These calculated values have been blurred a little, so none is exact

compound & space group & case & method & remark & result \\
\hline
GaN & - & calcium-fluorine pair (Ca_Ga–F_N) & approximate HSE06 hybrid DFT & - & association energy (neutral defects, energy cost of separating the pair) 3.94 eV \\
monoclinic ZrO2 & P21/c & Hf on Zr's site next to a vacancy of O & approximate HSE06 hybrid DFT & - & (+2/+1) thermodynamic transition level above the valence band edge 3.83 eV \\
Ga2O3 & C2/m & Ti migration by the vacancy mechanism, β-phase, on Ga's site, paired with a vacancy of Ga, charge -2 & approximate HSE06 hybrid DFT & - & migration energy along [0 1 0] 2.48 eV \\
ZnTe & - & diffusion of interstitial oxygen, doubly negative & approximate r2SCAN meta-GGA & - & E_mig for 3D diffusion 1.95 eV \\
hafnon (HfSiO4) & - & boron-nitrogen pair (B_Si–N_O) & approximate HSE06 hybrid DFT & B_Si–N_O(+1) has rearranged away from the named sites & (+1/−1) thermodynamic transition level above the valence band edge 3.12 eV \\
bixbyite Y2O3 & Ia-3, cubic & vacancy-assisted diffusion of substitutional sulfur on oxygen sites, net charge 0 & approximate r2SCAN meta-GGA & At the highest saddle the closed shell isn't the lowest electronic state & E_mig for 3D diffusion 2.4 eV \\
monoclinic HfO2 & - & sulfur-sulfur pair (S_O–S_O) & approximate HSE06 hybrid DFT & the host may rearrange around S_O–S_O(+8); S_O–S_O(+8) may not be converged; a level of S_O–S_O may be missing & association energy ((S_O-S_O)^{+8} from S_O^{+4} + S_O^{+4}, energy cost of separating the pair) -1.39 eV \\
θ-Al2O3 & C2/m, monoclinic & diffusion of interstitial tin, net charge +4 & approximate HSE06 hybrid DFT & r2SCAN's barrier changed by +0.51 eV from the smaller supercell to the larger, so it may not be converged in the cell's size; In r2SCAN a form with the displaced host atom further from the guest, or the host further rearranged, lies up to 0.4 eV below the lowest compact form; The r2SCAN search in 100 sites also met a path whose top is at only about 1.6 eV & migration energy along [0 0 1] 2.26 eV \\
Si & - & vacancy-assisted diffusion of substitutional aluminum on silicon sites, net charge 0, unpaired electrons: 1 & approximate r2SCAN meta-GGA & - & E_mig for 3D diffusion 1.59 eV \\
AlN & - & carbon-titanium pair (C_N–Ti_Al) & approximate HSE06 hybrid DFT & at or just beyond a band edge in HSE06 & (−1/−2) thermodynamic transition level above the valence band edge 6.06 eV \\
4H-SiC & - & nitrogen-silicon pair (N_C–Si_C) & approximate HSE06 hybrid DFT & at or just beyond a band edge in HSE06 & (+2/+1) thermodynamic transition level below the conduction band edge 2.87 eV \\
HfZrO4 & Pc, monoclinic & fluorine-yttrium pair (F_O–Y_Hf), an ordered alloy & approximate HSE06 hybrid DFT & - & association energy ((F_O-Y_Hf)^{-2} from F_O^{-1} + Y_Hf^{-1}, energy cost of separating the pair) 0.53 eV \\
GeO2 & P3121 & S migration by the interstitial mechanism, α-quartz, charge +2 & approximate HSE06 hybrid DFT & - & E_mig for 3D diffusion 1.4 eV \\
zinc-blende InP & F-43m & P vacancy & approximate HSE06 hybrid DFT & - & (+1/−1) thermodynamic transition level below the conduction band edge 0.66 eV \\
hexagonal La2O3 & P-3m1 & Al on La's site next to N on O's site & approximate HSE06 hybrid DFT & - & association energy ((Al_La-N_O)^{-1} from Al_La^{0} + N_O^{-1}, energy cost of separating the pair) 0.27 eV \\
InGaZnO4 & P2/m, monoclinic & tungsten-vacancy pair (W_In–Va_Ga), an ordered alloy & approximate HSE06 hybrid DFT & W_In–v_Ga can rearrange into a lower defect & (+2/+1) thermodynamic transition level above the valence band edge 0.19 eV \\
α-quartz SiO2 & P3_221, trigonal & arsenic-hydrogen pair (As_Si–H_i) & approximate HSE06 hybrid DFT & - & association energy ((As_Si-H_i)^{0} from As_Si^{-1} + H_i^{+1}, energy cost of separating the pair) 3.51 eV \\
rutile SnO2 & - & aluminum-zinc pair (Al_Sn–Zn_Sn) & approximate HSE06 hybrid DFT & the host may rearrange around Al_Sn–Zn_Sn(0); the host may rearrange around Zn_Sn(+2) & association energy (Fermi energy at the valence band edge, energy cost of separating the pair) 0.6 eV \\
diamond-cubic Ge & Fd-3m & Al on Ge's site next to S on Ge's site & approximate HSE06 hybrid DFT & - & association energy ((Al_Ge-S_Ge)^{+1} from Al_Ge^{-1} + S_Ge^{+2}, energy cost of separating the pair) 1.2 eV \\
C & Fd-3m & P on C's site next to Sn on C's site & approximate HSE06 hybrid DFT & P_C–Sn_C(-1) may not be converged & association energy (Fermi energy at the conduction band edge, energy cost of separating the pair) -0.28 eV \\
beta-Si3N4 & P63/m & B on Si's site next to Hf on Si's site & approximate HSE06 hybrid DFT & - & association energy (neutral defects, energy cost of separating the pair) 0.44 eV \\
AlAs & - & vacancy-assisted diffusion of substitutional beryllium on aluminum sites, net charge -4 & approximate HSE06 hybrid DFT & The guest and the vacancy have formal charges of one sign, so they may repel, and be kept together only by the definition & E_mig for 3D diffusion 1.65 eV \\
Si2N2O & Cmc21 & C on N's site next to a vacancy of N & approximate HSE06 hybrid DFT & C_N–v_N can rearrange into a lower defect & (−1/−2) thermodynamic transition level below the conduction band edge 2 eV \\